Neural-network predictions for real and hypothetical materials (not simulated directly)

crystal  space group  case  theory  remark  (0/−1) level relative to the valence band maximum [eV]
SnCdP2  I-42d, tetragonal  antisite P on the Sn sublattice  ML-r²SCAN with HSE06 band edges  further charges may be stable  1.36